Neural-network predictions for known or invented materials (not simulated directly).

| compound | symmetry | theory | formation energy [eV/atom] |
|---|---|---|---|
| ScCo2BC | #63 | ML-DFT (r2SCAN) | -0.38 |
| Gd3Si2O8Cl | #46 | ML-DFT (r2SCAN) | -3.44 |
| GePBr | P21/c | ML-r2SCAN+rVV10 | -0.30 |
| ZrTa6O12 | #216 | ML-DFT (r2SCAN) | -2.87 |